Properties predicted by machine learning for materials that may not exist.

When K2(H6TeO6)(NO3)2·2H2O in P21/c is calculated with ML-r²SCANh (remark: without LO-TO splitting), the maximum zone-center phonon frequency (no LO-TO splitting) is 3609 1/cm.
When orthorhombic Ba(SeH)I in Pnma is calculated with ML-r²SCAN (remark: without LO-TO splitting), the maximum zone-center phonon frequency (no LO-TO splitting) is 2194 1/cm.
We ran ML-r²SCAN on Y3O4Cl in Cmcm (remark: without LO-TO splitting) and found that its maximum zone-center phonon frequency (no LO-TO splitting) is 600 1/cm.
When KCu(SO4)2 in P-1 is calculated with ML-r²SCAN (remark: without LO-TO splitting), the maximum zone-center phonon frequency (no LO-TO splitting) is 1253 1/cm.
When Ca2In6Ge2WN12 in R-3m is calculated with ML-r²SCAN (remark: without LO-TO splitting), the maximum zone-center phonon frequency (no LO-TO splitting) is 765 1/cm.
We ran ML-r²SCAN on tetragonal Pt2AuB2 in I4/mmm (remark: without LO-TO splitting) and found that its maximum zone-center phonon frequency (no LO-TO splitting) is 647 1/cm.
We ran ML-r²SCAN+U+rVV10 on cubic HfAs2O7 (hafnium pyroarsenate) in Pa-3 (remark: without LO-TO splitting) and found that its maximum zone-center phonon frequency (no LO-TO splitting) is 1064 1/cm.
When triclinic K6ZnAgTe2F17 in P-1 is calculated with ML-r²SCAN (remark: without LO-TO splitting), the maximum zone-center phonon frequency (no LO-TO splitting) is 542 1/cm.
We ran ML-r²SCAN on In3Si6Sn3Pd2 in P4 (remark: without LO-TO splitting) and found that its maximum zone-center phonon frequency (no LO-TO splitting) is 379 1/cm.
We ran ML-PBEsol+U on orthorhombic YCuO3 in Pnma (remark: without LO-TO splitting) and found that its maximum zone-center phonon frequency (no LO-TO splitting) is 628 1/cm.
We ran ML-r²SCAN+rVV10 on monoclinic Ba2TiSiP4 in C2 (remark: without LO-TO splitting) and found that its maximum zone-center phonon frequency (no LO-TO splitting) is 498 1/cm.
We ran ML-r²SCAN on MgZr12Cd2Se18S9 in C2/m (remark: without LO-TO splitting) and found that its maximum zone-center phonon frequency (no LO-TO splitting) is 325 1/cm.
We ran ML-r²SCAN on tetragonal Pb2Rb2O5 in P42212 (remark: without LO-TO splitting) and found that its maximum zone-center phonon frequency (no LO-TO splitting) is 627 1/cm.
We ran ML-r²SCAN on orthorhombic Pr3TaO7 in C2221 (remark: without LO-TO splitting) and found that its maximum zone-center phonon frequency (no LO-TO splitting) is 841 1/cm.
When monoclinic NaInTi2O6 in C2/c is calculated with ML-r²SCAN (remark: without LO-TO splitting), the maximum zone-center phonon frequency (no LO-TO splitting) is 855 1/cm.
When monoclinic Hf2ScSbPb2O12 in P2/c is calculated with ML-r²SCAN (remark: without LO-TO splitting), the maximum zone-center phonon frequency (no LO-TO splitting) is 737 1/cm.
We ran ML-PBE0 on tetragonal NbBO4 in I41/amd (remark: without LO-TO splitting) and found that its maximum zone-center phonon frequency (no LO-TO splitting) is 1014 1/cm.
We ran ML-r²SCAN0 on C8H12ClNO6 in P-1 (remark: without LO-TO splitting) and found that its maximum zone-center phonon frequency (no LO-TO splitting) is 3421 1/cm.
When hexagonal TiNi3 in P63/mmc is calculated with ML-r²SCAN (remark: without LO-TO splitting), the maximum zone-center phonon frequency (no LO-TO splitting) is 290 1/cm.
We ran ML-r²SCAN on Dy3Al5O12 garnet (remark: without LO-TO splitting) and found that its maximum zone-center phonon frequency (no LO-TO splitting) is 864 1/cm.
When orthorhombic KCu2PS4 in Pmn21 is calculated with ML-r²SCANh (remark: without LO-TO splitting), the maximum zone-center phonon frequency (no LO-TO splitting) is 550 1/cm.
When CsKNi(CIn)4 in C2/c is calculated with ML-r²SCAN (remark: without LO-TO splitting), the maximum zone-center phonon frequency (no LO-TO splitting) is 1268 1/cm.
When orthorhombic Ac2AgGaS5 in Cmc21 is calculated with ML-r²SCAN (remark: without LO-TO splitting), the maximum zone-center phonon frequency (no LO-TO splitting) is 369 1/cm.
We ran ML-r²SCAN on tetragonal BaSr2PbF8 in I4/mmm (remark: without LO-TO splitting) and found that its maximum zone-center phonon frequency (no LO-TO splitting) is 331 1/cm.